Surrogate-model predictions

ML-DFT-HSE06 predicts that the chromium interstitial neighboring a substitutional boron impurity at the hafnium site in baddeleyite-type HfO2 has a binding energy (positive if they attract) (Fermi level at the host's own trapped hole's level) of 1.63 eV.